Rough figures, taken from calculations and perturbed at random.

In the approximate DFT-r2SCAN description of a substitutional boron dopant next to a substitutional indium dopant in diamond cubic Si (Fd-3m), the transition level above valence band (0/-1) is 0.17 eV.
Within approximate DFT-HSE06, the transition level above valence band (-2/-3) for germanium substituting for aluminum next to an oxygen vacancy in alpha-Al2O3 (R-3c) (remark: Ge_Al–v_O(-3) can rearrange into a lower defect; Ge_Al–v_O can rearrange into a lower defect) comes to 7.12 eV.
For Al on Zn's site next to interstitial H in ZnTe (F-43m), we find the approximate DFT-HSE06 transition level above valence band (+2/0) to be 0.60 eV.
Going by approximate PBE0, the transition level above valence band (-1/-2) for carbon substituting for oxygen in hexagonal La2O3 should be about 4.24 eV.
For the transition level above valence band (+1/-2) of Ge on Y's site next to a vacancy of Y in cubic Y2O3 (Ia-3) (remark: the host may rearrange around Ge_Y–v_Y(+1)), approximate PBE0 yields about 2.21 eV.
The short answer is that the approximate DFT-HSE06 transition level above valence band (+2/+1) for boron substituting for aluminum next to hafnium substituting for aluminum in wurtzite AlN (P6_3mc) is -0.10 eV.
For reference, the approximate DFT-HSE06 transition level above valence band (+1/0) for Be on Al's site next to Sc on Al's site in wurtzite AlN (P63mc) is 0.08 eV.
Property: transition level above valence band (+1/0); system: oxygen substituting for nitrogen next to oxygen substituting for nitrogen in h-BN; approximate PBE0 value: about 3.64 eV.
For silicon substituting for hafnium next to an oxygen vacancy in HfO2 (Pca2_1), we find the approximate DFT-r2SCAN transition level above valence band (0/-1) to be about 4.22 eV.
Here the transition level above valence band (+2/+1) for Al on Zr's site next to Ta on Zr's site in monoclinic ZrO2 (P21/c) (remark: the host may rearrange around Al_Zr–Ta_Zr(+2)) is given by approximate DFT-r2SCAN as about 0.00 eV.
For chlorine substituting for selenium next to a selenium vacancy in zinc blende ZnSe (F-43m) (remark: the host may rearrange around Cl_Se–v_Se(+1); the host may rearrange around Cl_Se–v_Se(-1)), the approximate DFT-HSE06 transition level above valence band (+1/-1) is about 1.61 eV.
Within the approximate DFT-r2SCAN approximation, the transition level above valence band (+1/0) for nitrogen substituting for oxygen next to yttrium substituting for hafnium in HfSiO4 (I4_1/amd) (remark: the host may rearrange around N_O–Y_Hf(+1)) takes the value about 0.49 eV.
When beryllium substituting for gallium in monoclinic Ga2O3 is treated with approximate DFT-r2SCAN, the transition level above valence band (+1/0) is -0.32 eV.
